Estimates, from a fitted model

Columns: ML-estimated volume per atom [Å³]; ML-estimated enthalpy of formation [eV per atom]; ML-estimated thermal conductivity [W/mK]; ML-estimated Debye temperature [K]
BaInCuSe3: 27, -1.17, 0.72, 202
KCr2BiO8: 14.9, -1.71, 1.5, 277
La2GeSeO4: 16.7, -2.97, 2.5, 341
Ag3Sc(AsO4)2: 13.2, -1.55, 1.2, 308
Na2Hf2O5: 13.2, -3.19, 3.0, 423
Na2GePb: 27, -0.21, 2.8, 167
Ba0.8Ca0.2ZnO2: 15.6, -2.44, 1.7, 350
Rb2VF7: 16.8, -2.99, 1.0, 202
Yb2MgO4: 12.5, -3.51, 4.7, 436
Ni11V6O26: 10.6, -1.84, 6.2, 548
SrIn2As2O7: 15.4, -1.96, 1.5, 285
Al4HCl6 (Pmn2_1, no. 31): 25, -1.28, 1.9, 198
AsKS2: 28, -0.73, 1.5, 188
TiFeTe3 (R-3, no. 148): 24, -0.55, 1.5, 193
Cl18PbRb2Ta6 (R-3, no. 148): 25, -1.54, 1.3, 161
BrF5GeSn2: 19.9, -2.02, 0.8, 162
BaSnGe2Te7: 34, -0.49, 0.47, 150
As4CaCu4K: 19.0, -0.45, 14, 245
K2Be3Ni2F12: 12.5, -3.05, 2.5, 414
Fd-3m Nd2TeSO7: 14.4, -2.58, 1.6, 328
Li9ScV2N2O8: 9.9, -2.21, 2.9, 622
Gd3Au2: 26, -0.72, 3.9, 149
GeRu2SeO8: 12.4, -1.23, 5.0, 391
SrHN: 14.5, -0.76, 3.4, 332